A fitted model's guesses for real and hypothetical materials (not calculations):

When YC (space group Pccn) is calculated with ML-DFT-HSE06, the estimated VBM–CBM gap is 0.0 eV.
We ran ML-DFT-r2SCAN on the ordered BeTe0.5Se0.5(112) surface (space group P-4m2) (from the bulk band edges) and found that its ionization potential (IP) is 5.6 eV.
We ran ML-DFT-r2SCAN on GaPd6Ge (space group I-42m) and found that its estimated VBM–CBM gap is 0.0 eV.
We ran ML-DFT-r2SCAN on Mg2La2Sb2N (space group I4/mmm) and found that its resistivity ρ at 300 K is 69 uOhm cm.
We ran ML-DFT-r2SCAN on BiAu2Ag2 (space group C2/m) and found that its ΔHf is 0.0 eV per atom.
When the NbPO5(101) surface (space group Pnma) is calculated with ML-r²SCAN+rVV10, the ionization potential (IP) is 8.3 eV.
When CuNbSi (space group P4/nmm) is calculated with ML-DFT-r2SCAN, the shear modulus is 105 GPa.
We ran ML-r²SCAN+rVV10 on the (114) surface of BeGa2Se4 (space group I-4) and found that its ionization potential (IP) is 5.9 eV.
We ran ML-DFT-r2SCAN on Ti2MoN3 (space group R3) and found that its estimated VBM–CBM gap is 0.0 eV.
When V15Cs10Si12Ge18 (space group P-62m) is calculated with ML-DFT-r2SCAN, the resistivity ρ at 300 K is 108 uOhm cm.
We ran ML-DFT-r2SCAN on Ca2BaO3 (space group Fddd) and found that its shear modulus is 54 GPa.
We ran ML-DFT-r2SCAN on NbLi3Te4 (space group P-43m) (temperature: 300) and found that its Tr(κL)/3 of the isotopically pure material at 300 K (BTE, r2SCAN functional) is 1.1 W/m·K.
We ran ML-DFT-r2SCAN on a dilute Se solute in Ag (space group Fm-3m) and found that its enthalpy of solution from the pure element is 0.1 eV.
We ran ML-DFT-r2SCAN on the AlRu7Nb6(21-30) surface (space group R-3) and found that its work function is 4.2 eV.
When the 1T-TaSe2–single-layer GaS interface is calculated with ML-r²SCAN+rVV10, the unrelaxed W_sep is 0.3 J/m².
When the Mo2In2Gd2RbSe10(010) surface (space group Cmmm) is calculated with ML-DFT-r2SCAN, the E_surf is 0.1 J/m².